# Estimates from a network trained on simulations for real and hypothetical materials

Calculations on In0.375Al0.5625Ga0.0625As/InAs0.6875P0.3125 on InP(110) with ML-HSE06 with spin–orbit coupling (remark: this method failed a lab check) yield an Ec(InAs0.6875P0.3125) - Ec(In0.375Al0.5625Ga0.0625As) of -0.51 eV. With ML-HSE06 with spin–orbit coupling, we obtain for the junction between InGaAs (50% In) and In0.125Al0.875As0.5625Sb0.4375 on InP(001) (remark: this method failed a lab check) an Ev(In0.5Ga0.5As) - Ev(In0.125Al0.875As0.5625Sb0.4375) of 0.00 eV. Calculations on the iridium nickel tantalum oxide IrNiTaO6 (P42nm) with ML-r2SCAN+U and HSE06 yield an εs of 30.0. With ML-DFT-r2SCAN, we obtain for AlCaLaO6Ti (Pc) a K0 of 193 GPa. Calculations on the (0001) surface plane of lead titanium oxide PbTiO3 (P63mc) with ML-DFT-r2SCAN yield an ionization energy of 4.88 eV. Calculations on the Cs-Ti-Al compound CsTiAl6 (P4/mmm) with ML-DFT-r2SCAN yield an estimated Eg of 0.00 eV. Calculations on the W-Pd-Ag compound WPd6Ag (P4/mmm) with ML-DFT-r2SCAN yield a formation enthalpy of -0.10 eV/atom. With ML-r2SCAN+U+rVV10, we obtain for InBr2·4H2O (P21/c) an estimated Eg of 3.46 eV. Calculations on AsCaP3UV2 (I4/mmm) with ML-r2SCAN+rVV10 yield a modulus of elasticity in shear of 53 GPa. With ML-DFT-r2SCAN, we obtain for paired N-on-C and C-on-N antisites in C8H8N2O3 (Pm) (charge: 0) an antisite pair formation energy (nearby sites) of 0.25 eV. With ML-DFT-r2SCAN, we obtain for the (11-20) surface plane of Pr-Mn-Co compound PrMnCo4 (P-6m2) a vacuum work function of 3.56 eV. Calculations on Co(0001)/single-layer PtTe2 with ML-r2SCAN+rVV10 yield an ideal work of separation (unrelaxed) of 1.52 J/m^2.